Surrogate-model predictions

When ThN(100) [Fm-3m] on ZnAl2Se4(001) [I-4] is calculated with estimated r2SCAN+rVV10 (remark: this method failed a lab check: work of separation), the work of separation is 1.77 J/m².

When ZrTe3(001) [P21/m] on SnO2(100) [P42/mnm] is calculated with estimated r2SCAN+rVV10 (remark: this method failed a lab check: work of separation), the work of separation is 0.36 J/m².

We ran estimated r2SCAN+rVV10 on Pd20Te7(11-20) [R-3] on TiGe2(111) [Fddd] and found that its work of separation is 2.34 J/m².

We ran estimated r2SCAN+rVV10 on TaB(111) [Cmcm] on AlSb(110) [F-43m] (remark: this method failed a lab check: work of separation) and found that its work of separation is 2.14 J/m².

When Cmce Ga(100) on R-3m Bi2Te2Se(0001) is calculated with estimated r2SCAN+rVV10 (remark: this method failed a lab check: work of separation), the work of separation is 0.45 J/m².

We ran estimated r2SCAN+rVV10 on Mo3B2(110) [P4/mbm] on Ba2ZnN2(001) [I4/mmm] (remark: this method failed a lab check: work of separation) and found that its work of separation is 1.85 J/m².

When TaRu(110) [P4/mmm] on SrRuO3(010) [Pnma] is calculated with estimated r2SCAN+rVV10, the work of separation is 5.02 J/m².

We ran estimated r2SCAN+rVV10 on Sm(0001) [P63/mmc] on TaSi2(10-10) [P6422] and found that its work of separation is 3.28 J/m².

We ran estimated r2SCAN+rVV10 on Nb2B3(010) [Cmcm] on Mo(100) [Im-3m] and found that its work of separation is 6.88 J/m².

When LuPd(110) [Pm-3m] on TiO2(101) [P42/mnm] is calculated with estimated r2SCAN+rVV10 (remark: this method failed a lab check: work of separation), the work of separation is 2.51 J/m².

We ran estimated r2SCAN+rVV10 on TmTl(110) [Pm-3m] on RuSb2(110) [Pnnm] (remark: this method failed a lab check: work of separation) and found that its work of separation is 1.78 J/m².

We ran estimated r2SCAN+rVV10 on P63/mmc Re(0001) on Fm-3m NaBr(110) (remark: this method failed a lab check: work of separation) and found that its work of separation is 0.57 J/m².

When Fm-3m ZrB12(100) on Fm-3m Cu(110) is calculated with estimated r2SCAN+rVV10, the work of separation is 3.3 J/m².

We ran estimated r2SCAN+rVV10 on FeAl6(001) [Cmcm] on MgB2(10-10) [P6/mmm] and found that its work of separation is 3.41 J/m².

We ran estimated r2SCAN+rVV10 on a film of V(110) on CuAl2-structured Ni2B(101) (remark: this method has passed no lab check, and failed one on pairs that react) and found that its work of separation is 5.28 J/m².

We ran estimated r2SCAN+rVV10 on P6/mmm YCu5(0001) on Pnma Ni3B(010) and found that its work of separation is 4.41 J/m².

We ran estimated r2SCAN+rVV10 on Im-3m Mo(111) on R-3m RbLuS2(10-14) (remark: this method failed a lab check: work of separation) and found that its work of separation is 1.39 J/m².

We ran estimated r2SCAN+rVV10 on CuAl2(101) [I4/mcm] on ZnAs(010) [Pbca] (remark: this method failed a lab check: work of separation) and found that its work of separation is 1.46 J/m².

We ran estimated r2SCAN+rVV10 on Mo5Si3(110) [I4/mcm] on W2C(010) [Pbcn] and found that its work of separation is 4.67 J/m².

We ran estimated r2SCAN+rVV10 on NbAs(001) [I41md] on Y2Ti2O7(100) [Fd-3m] (remark: this method failed a lab check: work of separation) and found that its work of separation is 1.65 J/m².

When Ni3Sn4(001) [C2/m] on ZrW2(100) [Fd-3m] is calculated with estimated r2SCAN+rVV10, the work of separation is 3.47 J/m².

When BiOI(001) [P4/nmm] on NaLuS2(0001) [R-3m] is calculated with estimated r2SCAN+rVV10, the work of separation is 0.29 J/m².

When Pnnm In4Se3(010) on I-42d MgSiAs2(001) is calculated with estimated r2SCAN+rVV10, the work of separation is 0.45 J/m².

We ran estimated r2SCAN+rVV10 on CuAu(110) [P4/mmm] on Y2O3(110) [Ia-3] (remark: this method failed a lab check: work of separation) and found that its work of separation is 1.13 J/m².

When Cr(110) [Im-3m] on Co2FeAl(100) [Fm-3m] is calculated with estimated r2SCAN+rVV10, the work of separation is 4.63 J/m².

We ran estimated r2SCAN+rVV10 on P6/mmm TaB2(0001) on P63/mmc Dy(10-11) and found that its work of separation is 4.35 J/m².

We ran estimated r2SCAN+rVV10 on Bi12SiO20(100) [I23] on TiS3(001) [P21/m] and found that its work of separation is 0.35 J/m².

When Pm-3m PaIr3(110) on Fm-3m Cu(110) is calculated with estimated r2SCAN+rVV10, the work of separation is 3.82 J/m².

We ran estimated r2SCAN+rVV10 on Ti2N(110) [P42/mnm] on ScGe(010) [Cmcm] and found that its work of separation is 2.55 J/m².

When Pt3Si(10-1) [C2/m] on K2SiF6(110) [Fm-3m] is calculated with estimated r2SCAN+rVV10 (remark: this method failed a lab check: work of separation), the work of separation is 0.46 J/m².

When YNi2(100) [Fd-3m] on AlP(110) [F-43m] is calculated with estimated r2SCAN+rVV10 (remark: this method failed a lab check: work of separation), the work of separation is 2.43 J/m².

We ran estimated r2SCAN+rVV10 on Co2Al9(101) [P21/c] on PtSe2(0001) [P-3m1] and found that its work of separation is 1.32 J/m².